Surrogate-model predictions

[estimated HSE06] monoclinic HfO2, I on O's site next to In on Hf's site: binding energy (positive if they attract) (I_O(+1) + In_Hf(-1) → I_O–In_Hf(0)) = 0.94 eV